Surrogate-model predictions

P63/mmc Tb(0001) on Fm-3m HfB12(100) was studied in estimated r2SCAN+rVV10, where its separation work equals 4.39 J/m².

Within estimated r2SCAN+rVV10, Pnma Ni3B(010) on P42/mnm IrO2(100) is found to have a separation work of 3.7 J/m².

Within estimated r2SCAN+rVV10, a film of DyH2(110) on Sr2SnS4(100) (remark: this method failed a lab check: work of separation) is found to have a separation work of 1 J/m².

Within estimated r2SCAN+rVV10, a film of LiGa(110) on CoGa(110) is found to have a separation work of 2.06 J/m².

Within estimated r2SCAN+rVV10, a film of ZnSiN2(100) on AgAlO2(11-20) is found to have a separation work of 2.22 J/m².

Within estimated r2SCAN+rVV10, a film of RuB2(001) on SrGa4O7(100) (remark: this method failed a lab check: work of separation) is found to have a separation work of 2.55 J/m².

Within estimated r2SCAN+rVV10, a film of AlInAs2(100) [zincblende (110)] on BaSnO3(110) is found to have a separation work of 1.92 J/m².

Within estimated r2SCAN+rVV10, a film of Rh(100) on PaAs(100) is found to have a separation work of 4.8 J/m².

Within estimated r2SCAN+rVV10, a film of SrZrN2(10-14) on BeS(110) is found to have a separation work of 1.03 J/m².

a film of Pt(111) on BiOCl(001) was studied in estimated r2SCAN+rVV10 (remark: this method failed a lab check: work of separation), where its separation work equals 0.54 J/m².

a film of Ti2AlN(0001) on Ru4Si3(001) was studied in estimated r2SCAN+rVV10, where its separation work equals 5.08 J/m².

a film of Sr(10-10) on RbHoSe2(10-14) was studied in estimated r2SCAN+rVV10 (remark: this method failed a lab check: work of separation), where its separation work equals 0.85 J/m².

a film of Cu2SiS3(010) on Ba3MgNb2O9(11-20) was studied in estimated r2SCAN+rVV10, where its separation work equals 1.09 J/m².

a film of NdGa2(10-12) on cubic TaN(100) was studied in estimated r2SCAN+rVV10, where its separation work equals 1.86 J/m².

Within estimated r2SCAN+rVV10, a film of LiGa(110) on PrMg(110) is found to have a separation work of 1.61 J/m².

a film of PdGe(011) on RbSmS2(0001) was studied in estimated r2SCAN+rVV10 (remark: this method failed a lab check: work of separation), where its separation work equals 0.31 J/m².

a film of Nb3Al2C(100) on Ge4As2Te7(0001) was studied in estimated r2SCAN+rVV10 (remark: this method failed a lab check: work of separation), where its separation work equals 1.67 J/m².

a film of K2PdCl4(001) on CdUO4(010) was studied in estimated r2SCAN+rVV10, where its separation work equals 0.18 J/m².

Within estimated r2SCAN+rVV10, a film of SrPd2(100) on NdB3O6(10-1) (remark: this method failed a lab check: work of separation) is found to have a separation work of 1.18 J/m².

P6/mmm BaAg5(11-21) on Fm-3m ZrB12(100) was studied in estimated r2SCAN+rVV10, where its separation work equals 2.09 J/m².

Within estimated r2SCAN+rVV10, a film of InP(100) on MgSe(100) is found to have a separation work of 0.46 J/m².

a film of Zn(0001) on Pd3P2S8(0001) was studied in estimated r2SCAN+rVV10 (remark: this method failed a lab check: work of separation), where its separation work equals 0.18 J/m².

a film of CuAl(001) on SrHg(100) was studied in estimated r2SCAN+rVV10, where its separation work equals 2.19 J/m².

Within estimated r2SCAN+rVV10, a film of Zr3Te(100) on BiOI(001) (remark: this method failed a lab check: work of separation) is found to have a separation work of 0.93 J/m².